# Values estimated by a neural network for possibly hypothetical materials

Calculations on NiRu2PtV4 (R-3m, no. 166) with ML-DFT-r2SCAN yield a reflectance at 650 nm of 60.0 %.
With ML-DFT-r2SCAN, we obtain for WYRhZn (F-43m, no. 216) a reflectance at 650 nm of 57.5 %.
With ML-DFT-r2SCAN, we obtain for Ag8InAl4 (C2/m, no. 12) a reflectance at 650 nm of 72.3 %.
With ML-DFT-r2SCAN, we obtain for La3Pd2Ni7 (R-3m) a reflectance at 650 nm of 58.1 %.
With ML-r2SCAN+rVV10, we obtain for SrPtSb (I41md, no. 109) a reflectance at 650 nm of 44.1 %.
Calculations on Ca2NiCuN (P4/mmm, no. 123) with ML-DFT-r2SCAN yield a reflectance at 650 nm of 48.6 %.
With ML-DFT-r2SCAN, we obtain for Ni6Zn5In (P-31m, no. 162) a reflectance at 650 nm of 61.8 %.
Calculations on La5Sc2Si2 (Cmce, no. 64) with ML-DFT-r2SCAN yield a reflectance at 650 nm of 57.8 %.
Calculations on Rh2AgPt9 (P4/mmm) with ML-DFT-r2SCAN yield a reflectance at 650 nm of 77.0 %.
Calculations on Ba2Ga3Mo3F (I-4m2) with ML-DFT-r2SCAN yield a reflectance at 650 nm of 49.5 %.
With ML-DFT-r2SCAN, we obtain for Hf4Al3Ru5 (P-6m2, no. 187) a reflectance at 650 nm of 56.3 %.
Calculations on Ca5Zn9Ni3 (R3) with ML-DFT-r2SCAN yield a reflectance at 650 nm of 65.7 %.
With ML-DFT-r2SCAN, we obtain for Sr3Zn4Sn4Pd (Pmm2, no. 25) a reflectance at 650 nm of 50.8 %.
Calculations on MgIrZn2 (Cmcm, no. 63) with ML-DFT-r2SCAN yield a reflectance at 650 nm of 61.3 %.
With ML-DFT-r2SCAN, we obtain for Sc3Mg3Pd2Au (P-62m, no. 189) a reflectance at 650 nm of 65.4 %.
With ML-DFT-r2SCAN, we obtain for Sr3Ca11InAu6 (Pm) a reflectance at 650 nm of 67.9 %.
With ML-r2SCAN+rVV10, we obtain for Y5AlS4 (I4/m, no. 87) a reflectance at 650 nm of 43.7 %.
Calculations on Zr3BiN (P-4m2, no. 115) with ML-r2SCAN+rVV10 yield a reflectance at 650 nm of 51.7 %.
Calculations on Ag4Al (P213, no. 198) with ML-DFT-r2SCAN yield a reflectance at 650 nm of 72.4 %.
Calculations on Tb2Ni3Si5 (Ibam) with ML-DFT-r2SCAN yield a reflectance at 650 nm of 49.6 %.
Calculations on Ni2RhPd (I4/mmm, no. 139) with ML-DFT-r2SCAN yield a reflectance at 650 nm of 72.9 %.
Calculations on La2Zn4GaAl3 (P-4m2) with ML-DFT-r2SCAN yield a reflectance at 650 nm of 57.4 %.
With ML-DFT-r2SCAN, we obtain for Y2Ni4Ge3Cd (P-4m2, no. 115) a reflectance at 650 nm of 52.4 %.
With ML-DFT-r2SCAN, we obtain for Hf5TiC6 (C2/m, no. 12) a reflectance at 650 nm of 46.1 %.